crystal  space group  functional  result
Ga7LaO12  P-1  ML-DFT (r2SCAN)  vibrational free energy (1000 K) -207 meV/atom
orthorhombic rubidium nickel fluoride (Rb3Ni2F7)  Pca21  ML-r2SCAN + SOC  conduction spin splitting 0.1 meV
monoclinic Zn2In2Fe2CuF13  C2/c  ML-r2SCAN+U  gap slope with pressure 1 meV/GPa
monoclinic potassium strontium magnesium bromide (K2SrMgBr6)  P21/c  ML-hybrid DFT (HSE06)  estimated band gap with spin-orbit coupling 5.50 eV
cubic Cu-Hf-Rh compound Cu2HfRh  Fm-3m  ML-DFT (r2SCAN)  states at Fermi level 0.528 per eV per atom
Sr2CoSi2O7  P-421m  ML-r2SCAN+U  mean phonon frequency 416 cm-1
monoclinic Li2In2Te3Sr  C2  ML-r2SCAN+rVV10 and r2SCAN  largest shear d 20.5 pC/N
V4GeTe8  F-43m  ML-DFT (r2SCAN)  bulk over shear modulus 1.74